Learned estimates of DFT results for materials that may not exist (not simulated directly)

formula, symmetry, case, theory, remark, result
Sn4(CO3)Cl6·H2O, P2_1/m, -, ML-HSE06, -, estimated band gap 3.98 eV
In (101)/CdF2 (111) interface, -, -, ML-r2SCAN+rVV10, this method failed a lab check, work of separation 0.53 J/m²
Al (111)/Hf-terminated SrHfO3 (010) interface, -, -, ML-r2SCAN+rVV10 with HSE06 band edges, -, electron barrier 1.73 eV
Sr2Cu6P5 (strontium copper phosphide), I4/mmm, -, ML-r2SCAN, -, estimated band gap 0.00 eV
rhombohedral B13C2 (01-12) on a tetragonal YPO4 (110) substrate, -, -, ML-r2SCAN+rVV10, this method failed a lab check, work of separation 1.40 J/m²
Cd6HfO8 (cadmium hafnium oxide), Fm-3m, "neutral cadmium-site vacancy, Cd-rich growth conditions", ML-r2SCAN, -, formation energy 4.70 eV
Ce3PuO8 (cerium plutonium oxide), Cmmm, (010) face, ML-r2SCAN, -, ionization potential 5.71 eV
monolayer SnSe2 contacted by Ru (0001), -, -, ML-r2SCAN+rVV10 with HSE06 band edges, this method failed a lab check, electron barrier 0.31 eV
Y2Te16Mo, R3m, (0001) surface, ML-r2SCAN, -, surface energy 0.07 J/m2
CuNiHfO4, P4122, -, ML-r2SCAN+U, -, estimated band gap 0.61 eV
Ta3W2Sn, P4/nmm, -, ML-r2SCAN+rVV10, -, estimated band gap 0.00 eV
TiN (001)/Mo-terminated MoC (0001) interface, -, -, ML-r2SCAN+rVV10, this method failed a lab check, work of separation 2.71 J/m²
Be5Zn5Te8S2, P2_1, -, ML-r2SCAN, -, shear modulus 34.1 GPa
Ba3Y4O9, R-3, -, ML-r2SCAN+rVV10, -, formation energy -3.54 eV/atom
amorphous Y19.8Si16Al2.3O55.8N6.2, -, -, ML-r2SCAN, a learned potential made the glass, estimated gap with tail states 3.96 eV
Sc4SrGa11, I4/mmm, -, ML-r2SCAN, -, shear modulus 50 GPa